These calculated values have been blurred a little, so none is exact.

For ZrN(100) on top of MnO(100) (remark: this method failed a lab check: a barrier's change between two metals on one substrate), the approximate r2SCAN+rVV10 with HSE06 band edges hole barrier is 3.04 eV.
For NiMnSb(111) on top of hexagonal BN(0001) (remark: this method failed a lab check: a barrier's change between two metals on one substrate), the approximate r2SCAN+rVV10 with HSE06 band edges hole barrier is 4.2 eV.
If you need the hole barrier for monolayer α-In2Se3 (octahedral In down) on Co(0001) (remark: the sheet didn't stay whole; this method failed a lab check: a barrier's change between two contacts, against spectra), approximate r2SCAN+rVV10 with HSE06 band edges gives 2.11 eV.
Approximate r2SCAN with HSE06 band edges hole barrier for the CdSe(0001̄)/C₄₉-TiSi₂ interface (remark: this method failed a lab check: a barrier's change between two contacts on one III–V crystal; this method failed a lab check: a barrier's change between two nitrides or other such compounds on Si or Ge): about 1.96 eV.
Here the hole barrier for Ta₄N₅(100) on top of InGaSb₂(001) [zincblende (100)] (remark: this method failed a lab check: a barrier's change between two metals on one substrate) is given by approximate r2SCAN+rVV10 with HSE06 band edges as -0.3 eV.
Note on Hf₂Te(001) on top of Ba₂NF(011̄2) (remark: this method failed a lab check: a barrier's change between two metals on one substrate): hole barrier with approximate r2SCAN+rVV10 with HSE06 band edges is about 0.27 eV.
The hole barrier for Ti₃Al(0001) on top of Zr₂N₂S(0001) (remark: this method failed a lab check: a barrier's change between two metals on one substrate), according to approximate r2SCAN+rVV10 with HSE06 band edges, is 1.48 eV.
Result for Im-3m Mo(110) on Pnma YF3(010) (remark: this method failed a lab check: a barrier's change between two metals on one substrate), approximate r2SCAN+rVV10 with HSE06 band edges level, hole barrier: about 7.00 eV.
For Ir3Zr on amorphous Al2O3 (remark: a learned potential made the glass; doubtful), we find the approximate r2SCAN with HSE06 band edges hole barrier to be 4.14 eV.
The approximate r2SCAN+rVV10 with HSE06 band edges functional places the hole barrier for Ti₂O(0001) on top of rhombohedral Ga₂O₃(0001) (remark: this method failed a lab check: a barrier's change between two metals on one substrate) at 4.63 eV.
Using approximate r2SCAN with HSE06 band edges, we find that the hole barrier for an Ir/amorphous ZrO₂ gate stack (remark: a learned potential made the glass; doubtful) is 3.7 eV.
The approximate r2SCAN with HSE06 band edges value of the hole barrier for the GaSb(110)/CoSi₂ interface (remark: this method failed a lab check: a barrier's change between two contacts on one III–V crystal; this method failed a lab check: a barrier's change between two nitrides or other such compounds on Si or Ge) is 0.35 eV.
For monolayer WS2 on NbC(100) (remark: this method failed a lab check: a barrier's change between two contacts, against spectra), the hole barrier at the approximate r2SCAN+rVV10 with HSE06 band edges level of theory is 1.88 eV.
Note on the InGaP₂(001)/Y₃Si₅ interface (remark: this method failed a lab check: a barrier's change between two contacts on one III–V crystal; this method failed a lab check: a barrier's change between two nitrides or other such compounds on Si or Ge): hole barrier with approximate r2SCAN with HSE06 band edges is 2.05 eV.
The approximate r2SCAN with HSE06 band edges number for the hole barrier of a crystalline Zr₃NbN₄/amorphous HfO₂ gate stack (remark: a learned potential made the glass; doubtful) is 4.5 eV.
